C2221 Y3TaO7(010) on Pm-3m LaAlO3(100) by ML-r²SCAN+rVV10 → shortest nearest-neighbour distance across the interface 1.8 angstrom
AgInO2(01-12) deposited on rhombohedral MoS2(0001) by ML-r²SCAN+rVV10 → shortest nearest-neighbour distance across the interface 2.8 angstrom
SiC2N4(111) deposited on SnO2(101) by ML-r²SCAN+rVV10 → shortest nearest-neighbour distance across the interface 1.7 angstrom
Bi2O2S(011) deposited on CuAu(101) by ML-r²SCAN+rVV10 → shortest nearest-neighbour distance across the interface 2.0 angstrom
BaSiO3(001) deposited on Pb2O3(10-2) by ML-r²SCAN+rVV10 → shortest nearest-neighbour distance across the interface 2.4 angstrom
Dy2O3(110) deposited on Rb2Se(111) by ML-r²SCAN+rVV10 → shortest nearest-neighbour distance across the interface 2.7 angstrom
Sb2Te2Se(0001) deposited on TaRu(101), fit 2 by ML-r²SCAN+rVV10 → shortest nearest-neighbour distance across the interface 2.7 angstrom
P6/mmm YSi2(10-11) on I4/mcm Ta2B(211), fit 3 by ML-r²SCAN+rVV10 → shortest nearest-neighbour distance across the interface 2.1 angstrom
HgI2(001) deposited on BeTe(110) by ML-r²SCAN+rVV10 → shortest nearest-neighbour distance across the interface 3.6 angstrom
AgInSe2(101) deposited on AgLaOS(001) by ML-r²SCAN+rVV10 → shortest nearest-neighbour distance across the interface 2.5 angstrom
TmNiSb(100) deposited on hexagonal CdS(10-10) by ML-r²SCAN+rVV10 → shortest nearest-neighbour distance across the interface 2.3 angstrom
InGa3N4(010) [wurtzite (11-20)] deposited on cubic La2O3(110) by ML-r²SCAN+rVV10 → shortest nearest-neighbour distance across the interface 1.9 angstrom
ZrSiO4(110) deposited on Sc2S3(001) by ML-r²SCAN+rVV10 → shortest nearest-neighbour distance across the interface 2.1 angstrom
Fm-3m NbN(100) on I-42d AgAlS2(101) by ML-r²SCAN+rVV10 → shortest nearest-neighbour distance across the interface 2.0 angstrom
MgBr2(0001) deposited on SiGe(110) by ML-r²SCAN+rVV10 → shortest nearest-neighbour distance across the interface 3.7 angstrom
VB(001) deposited on Ti3AlC2(0001) by ML-r²SCAN+rVV10 → shortest nearest-neighbour distance across the interface 2.2 angstrom
TiN(100) deposited on cubic ZrO2(110) by ML-r²SCAN+rVV10 → shortest nearest-neighbour distance across the interface 2.0 angstrom
SrSe(100) deposited on LiC(011) by ML-r²SCAN+rVV10 → shortest nearest-neighbour distance across the interface 2.6 angstrom
GeS(001) deposited on Ge(110) by ML-r²SCAN+rVV10 → shortest nearest-neighbour distance across the interface 2.4 angstrom
Ho(0001) deposited on BeO(10-10) by ML-r²SCAN+rVV10 → shortest nearest-neighbour distance across the interface 2.3 angstrom
R-3m Ba3As2O8(0001) on Pm-3m PbTiO3(100) by ML-r²SCAN+rVV10 → shortest nearest-neighbour distance across the interface 2.1 angstrom
P-6m2 WC(10-10) on I-42d CuGaSe2(110) by ML-r²SCAN+rVV10 → shortest nearest-neighbour distance across the interface 1.9 angstrom
Pt(100) deposited on Fe2B(001) by ML-r²SCAN+rVV10 → shortest nearest-neighbour distance across the interface 2.2 angstrom
KBr(100) deposited on CaBr2(100) by ML-r²SCAN+rVV10 → shortest nearest-neighbour distance across the interface 3.1 angstrom
Th(111) deposited on Si(100) by ML-r²SCAN+rVV10 → shortest nearest-neighbour distance across the interface 2.9 angstrom
P42/nmc Zn3P2(001) on R-3m NaYS2(10-14), fit 2 by ML-r²SCAN+rVV10 → shortest nearest-neighbour distance across the interface 2.4 angstrom
Im-3m Fe(110) on Fm-3m Mg2Si(111) by ML-r²SCAN+rVV10 → shortest nearest-neighbour distance across the interface 2.4 angstrom
cubic CuI(110) deposited on Co2FeSi(100) by ML-r²SCAN+rVV10 → shortest nearest-neighbour distance across the interface 2.4 angstrom
Y3TaO7(010) deposited on HfB2(11-20) by ML-r²SCAN+rVV10 → shortest nearest-neighbour distance across the interface 1.5 angstrom
I41/amd Sn(110) on Fm-3m Ac(111), fit 3 by ML-r²SCAN+rVV10 → shortest nearest-neighbour distance across the interface 3.3 angstrom
TaO2(100) deposited on DyH2(111) by ML-r²SCAN+rVV10 → shortest nearest-neighbour distance across the interface 2.0 angstrom
TiIr3(110) deposited on SnS2(0001) by ML-r²SCAN+rVV10 → shortest nearest-neighbour distance across the interface 2.2 angstrom